A fitted model's guesses (not simulated directly):

[ML-r²SCAN+rVV10] amorphous 77.3ZnO·22.7Al2O3 (remark: a learned potential made the glass): elastic modulus = 102 GPa
[ML-HSE06 + spin-orbit coupling] AlxGa1−xAs (x = 0.625)/In0.6875Ga0.3125As0.3125P0.6875 interface, coherently strained to (110)-oriented GaSb (remark: this method failed a lab check): barrier height for holes going from Al0.625Ga0.375As to In0.6875Ga0.3125As0.3125P0.6875 = 0.04 eV
[ML-r2SCAN] crystalline Ag3Cu on amorphous HfO2 (remark: a learned potential made the glass; this method failed a lab check): eWF = 4.27 eV
[ML-r²SCAN+rVV10] Fm-3m SrTe(100) on Pmc21 ScAlN2(100) [wurtzite (11-20)] (remark: this method failed a lab check): work of separation W_sep = 0.79 J/m²
[ML-HSE06 + spin-orbit coupling] AlxGa1−xN (x = 0.125)/InxAl1−xN (x = 0.125) interface, coherently strained to (0001)-oriented Al0.8125Ga0.1875N (remark: this method failed a lab check): barrier height for electrons going from Al0.125Ga0.875N to In0.125Al0.875N = 0.43 eV
[ML-r²SCAN+rVV10] Bi(0001) on B-ended MoB2(0001) (rhombohedral MoB2 structure) (remark: this method failed a lab check): work of separation W_sep = 0.91 J/m²
[ML-r2SCAN] BiPdCe in P63/mmc, (10-10) face: E_surf = 1.02 J/m²
[ML-r²SCAN+rVV10] Si10H10Br4OTi2 in P21/c: effective hole mass = 2.83 m0
[ML-HSE06 + spin-orbit coupling] GaAs1−xSbx (x = 0.9375)/GaAs1−xSbx (x = 0.8125) interface, coherently strained to (001)-oriented InAs (remark: this method failed a lab check): barrier height for holes going from GaAs0.0625Sb0.9375 to GaAs0.1875Sb0.8125 = 0.02 eV
[ML-r²SCAN+rVV10] 1L-MoSe2/Ir(111): rigid work of separation = 1.24 J/m²
[an ML model of a dielectric-dependent hybrid + spin-orbit coupling] BaSnxTi1−xO3 (x = 0.25)/SrZrxSn1−xO3 (x = 0.5) interface, coherently strained to (001)-oriented GdScO3 (remark: this method failed a lab check): barrier height for electrons going from BaSn0.25Ti0.75O3 to SrZr0.5Sn0.5O3 = 2.70 eV
[ML-HSE06] HfGeF8 in P21/c: predicted E_gap = 8.25 eV